These calculated values have been blurred a little, so none is exact

According to approximate r2SCAN, Si migration by the vacancy mechanism in TaN (P-6m2) (WC-type, on Ta's site, paired with a vacancy of Ta) has a kinetic barrier to long-range diffusion (within the (0 0 1) plane) of 4.03 eV.
At the approximate r2SCAN level, Ge_Ni bound to a nearest-neighbour Ni vacancy in NiSi (Pnma) (orthorhombic) shows a kinetic barrier to long-range diffusion (along [0 1 0]) of 2.48 eV.